Output of a DFT surrogate for known or invented materials (not first-principles results):

We ran ML-r2SCAN+rVV10 on elpasolite Cs₂KYF₆ and found that its conduction-band effective mass is 0.48 m0. When B1 La3 Nb1 O7 (space group P2, monoclinic) is calculated with ML-r2SCAN+U, the conduction-band effective mass is 2.45 m0. We ran ML-r2SCAN+rVV10 on Cs2 Ge1 O1 Se2 (space group C2/m, monoclinic) and found that its conduction-band effective mass is 0.48 m0. We ran ML-r2SCAN on Ba1 O6 Pt1 Se1 (space group P312, trigonal) and found that its conduction-band effective mass is 1.56 m0. When CaAl2As2 (space group R-3m) is calculated with ML-r2SCAN+rVV10, the conduction-band effective mass is 0.36 m0. We ran ML-r2SCAN on NaCdPO4 (space group P-1) and found that its conduction-band effective mass is 0.47 m0. We ran ML-r2SCAN+rVV10 on mercury plutonium bromide (HgPu₂Br₆) (space group C2/m, monoclinic) and found that its conduction-band effective mass is 19.7 m0. When Br2 F2 O1 Ta1 Tl1 (space group C2, monoclinic) is calculated with ML-r2SCAN+rVV10, the conduction-band effective mass is 1.58 m0. We ran ML-r2SCAN, without spin-orbit coupling, over all directions on Li1 P1 S2 (space group R3̄, rhombohedral) and found that its conduction-band effective mass is 1.16 m0. When C17H17ClO (space group P21) is calculated with ML-r2SCAN+rVV10, the conduction-band effective mass is 6.4 m0. When strontium calcium selenide (SrCa₂Se₃) (space group Immm, orthorhombic) is calculated with ML-r2SCAN+rVV10, the conduction-band effective mass is 0.40 m0. We ran ML-HSE06 with spin-orbit coupling where it matters, over all directions on strontium zirconium tin oxide (SrZrSnO₅) (space group P6₃, hexagonal) and found that its conduction-band effective mass is 0.49 m0.